formula; symmetry; functional; ideal solar conversion efficiency of a 0.5 micron thick PV cell without phonon-assisted absorption [%]
Ba3Ca3As2Sb4; P-62m, no. 189; ML-r²SCAN+rVV10 shifted to the HSE06 gap; 6
ScAl3Cl12; P3112; ML-r²SCAN+rVV10 shifted to the HSE06 gap; 0